Estimates for ideal, clean interfaces

Task: estimate the ML-estimated r²SCAN+rVV10 result for PrPt2 (110)/Co2MnGa (110).
Answer: separation work 3.38 J/m^2

Task: estimate the ML-estimated r²SCAN+rVV10 result for P3121 IrGe4(0001) on P-3m1 HfS2(0001) (remark: this method failed a lab check: work of separation).
Answer: separation work 0.72 J/m^2